orthorhombic CoRb<sub>2</sub>Se<sub>2</sub> [#72] (at 300 kelvin) was studied in ML-r²SCAN+rVV10, where its κ<sub>L</sub> (isotopically pure) equals 1.13 W m⁻¹ K⁻¹.

Within ML-DFT-r2SCAN, monoclinic Cd<sub>2</sub>MgSe<sub>3</sub> [#9] (temperature: 300) is found to have an isotope-pure κ<sub>ph</sub> at T = 300 K, averaged over directions (BTE, r2SCAN) of 4.3 W m⁻¹ K⁻¹.

Within ML-DFT-r2SCAN, monoclinic Ag<sub>3</sub>K<sub>3</sub>Ge<sub>5</sub>S<sub>12</sub> [#7] (temperature: 300) is found to have an isotope-pure κ<sub>ph</sub> at T = 300 K, averaged over directions (BTE, r2SCAN) of 0.33 W m⁻¹ K⁻¹.

Within ML-DFT-r2SCAN, triclinic PrB<sub>2</sub>O<sub>4</sub>Br [#2] (at 300 kelvin) is found to have a κ<sub>L</sub> (isotopically pure) of 3.5 W m⁻¹ K⁻¹.

monoclinic Si<sub>2</sub>B<sub>11</sub>As [#8] (temperature: 300) was studied in ML-r²SCAN+rVV10, where its isotope-pure κ<sub>ph</sub> at T = 300 K, averaged over directions (BTE, r2SCAN) equals 104 W m⁻¹ K⁻¹.

Within ML-r²SCAN+rVV10, monoclinic SnSc<sub>2</sub>O<sub>5</sub> [#9] is found to have an isotope-pure κ<sub>ph</sub> at T = 300 K, averaged over directions (BTE, r2SCAN) of 11.8 W m⁻¹ K⁻¹.

trigonal Ca<sub>8</sub>Li<sub>2</sub>O<sub>9</sub> [#164] was studied in ML-DFT-r2SCAN, where its isotope-pure κ<sub>ph</sub> at T = 300 K, averaged over directions (BTE, r2SCAN) equals 8.1 W m⁻¹ K⁻¹.

Within ML-r²SCAN+rVV10, orthorhombic Rb<sub>3</sub>SbSe<sub>4</sub> [#62] (temperature: 300) is found to have an isotope-pure κ<sub>ph</sub> at T = 300 K, averaged over directions (BTE, r2SCAN) of 0.301 W m⁻¹ K⁻¹.

orthorhombic Mg<sub>2</sub>NI [#62] was studied in ML-DFT-r2SCAN, where its isotope-pure κ<sub>ph</sub> at T = 300 K, averaged over directions (BTE, r2SCAN) equals 3.12 W m⁻¹ K⁻¹.

Within ML-DFT-r2SCAN, K12ScFe3Se12 [P21/c] (at 300 K) is found to have a κ<sub>L</sub> (isotopically pure) of 0.46 W m⁻¹ K⁻¹.

Within ML-DFT-r2SCAN, Zn2OSe [I-42d] (at 300 K) is found to have a κ<sub>L</sub> (isotopically pure) of 12.0 W m⁻¹ K⁻¹.

Within ML-DFT-r2SCAN, trigonal Sc<sub>4</sub>Ga<sub>2</sub>O<sub>9</sub> [#165] is found to have an isotope-pure κ<sub>ph</sub> at T = 300 K, averaged over directions (BTE, r2SCAN) of 7.0 W m⁻¹ K⁻¹.

cubic BeCa<sub>3</sub>Te<sub>4</sub> [#215] was studied in ML-DFT-r2SCAN, where its isotope-pure κ<sub>ph</sub> at T = 300 K, averaged over directions (BTE, r2SCAN) equals 1.94 W m⁻¹ K⁻¹.

hexagonal BaSb<sub>4</sub>O<sub>11</sub> [#182] (temperature: 300) was studied in ML-DFT-r2SCAN, where its isotope-pure κ<sub>ph</sub> at T = 300 K, averaged over directions (BTE, r2SCAN) equals 7.8 W m⁻¹ K⁻¹.

Within ML-DFT-r2SCAN, rhombohedral CdSbO<sub>3</sub> [#146] (temperature: 300) is found to have an isotope-pure κ<sub>ph</sub> at T = 300 K, averaged over directions (BTE, r2SCAN) of 2.33 W m⁻¹ K⁻¹.

Within ML-DFT-r2SCAN, triclinic ZnMg<sub>2</sub>Ca<sub>6</sub>O<sub>9</sub> [#1] (at 300 kelvin) is found to have a κ<sub>L</sub> (isotopically pure) of 3.13 W m⁻¹ K⁻¹.

trigonal SnBiSbO<sub>6</sub> [#163] was studied in ML-r²SCAN+rVV10, where its isotope-pure κ<sub>ph</sub> at T = 300 K, averaged over directions (BTE, r2SCAN) equals 5.7 W m⁻¹ K⁻¹.

Within ML-DFT-r2SCAN, monoclinic gallium borate [#12] (temperature: 300) is found to have an isotope-pure κ<sub>ph</sub> at T = 300 K, averaged over directions (BTE, r2SCAN) of 23.1 W m⁻¹ K⁻¹.

Within ML-DFT-r2SCAN, cubic Mg<sub>2</sub>LuBO<sub>5</sub> [#218] (at 300 kelvin) is found to have a κ<sub>L</sub> (isotopically pure) of 6.8 W m⁻¹ K⁻¹.

Within ML-DFT-r2SCAN, Y5MnAsN7 [C2/m] (calculated at 300 K) is found to have a κ<sub>L</sub> (isotopically pure) of 4.6 W m⁻¹ K⁻¹.

triclinic ZrHf<sub>2</sub>Na<sub>6</sub>Se<sub>3</sub>S<sub>6</sub> [#2] was studied in ML-r²SCAN+rVV10, where its isotope-pure κ<sub>ph</sub> at T = 300 K, averaged over directions (BTE, r2SCAN) equals 1.68 W m⁻¹ K⁻¹.

Within ML-DFT-r2SCAN, PbB2O4 [Pccn] (at 300 K) is found to have a κ<sub>L</sub> (isotopically pure) of 3.4 W m⁻¹ K⁻¹.

Within ML-DFT-r2SCAN, rhombohedral RuNa<sub>2</sub>SbO<sub>6</sub> [#148] (at 300 kelvin) is found to have a κ<sub>L</sub> (isotopically pure) of 5.4 W m⁻¹ K⁻¹.

trigonal RhCaIO<sub>6</sub> [#163] (at 300 kelvin) was studied in ML-DFT-r2SCAN, where its κ<sub>L</sub> (isotopically pure) equals 11.5 W m⁻¹ K⁻¹.

Within ML-r²SCAN+rVV10, tetragonal silver aluminium telluride [#115] (at 300 kelvin) is found to have a κ<sub>L</sub> (isotopically pure) of 2.08 W m⁻¹ K⁻¹.

Within ML-DFT-r2SCAN, CeO2 [P21/m] is found to have an isotope-pure κ<sub>ph</sub> at T = 300 K, averaged over directions (BTE, r2SCAN) of 8.3 W m⁻¹ K⁻¹.

Rb2Al2As2O7 [P-3m1] (temperature: 300) was studied in ML-DFT-r2SCAN, where its isotope-pure κ<sub>ph</sub> at T = 300 K, averaged over directions (BTE, r2SCAN) equals 2.70 W m⁻¹ K⁻¹.

Within ML-DFT-r2SCAN, monoclinic C<sub>5</sub>H<sub>8</sub>N<sub>10</sub> [#4] (temperature: 300) is found to have an isotope-pure κ<sub>ph</sub> at T = 300 K, averaged over directions (BTE, r2SCAN) of 1.40 W m⁻¹ K⁻¹.

TlCu2AsO4 [Ama2] (temperature: 300) was studied in ML-DFT-r2SCAN, where its isotope-pure κ<sub>ph</sub> at T = 300 K, averaged over directions (BTE, r2SCAN) equals 0.63 W m⁻¹ K⁻¹.

Within ML-r²SCAN+rVV10, monoclinic Ac<sub>4</sub>N<sub>2</sub>Se<sub>3</sub> [#8] (at 300 kelvin) is found to have a κ<sub>L</sub> (isotopically pure) of 2.60 W m⁻¹ K⁻¹.

Na3VSe4 [I-42d] was studied in ML-r²SCAN+rVV10, where its isotope-pure κ<sub>ph</sub> at T = 300 K, averaged over directions (BTE, r2SCAN) equals 0.46 W m⁻¹ K⁻¹.

Within ML-DFT-r2SCAN, Y4Ba3In14Sn3N24 [Cm] is found to have an isotope-pure κ<sub>ph</sub> at T = 300 K, averaged over directions (BTE, r2SCAN) of 5.5 W m⁻¹ K⁻¹.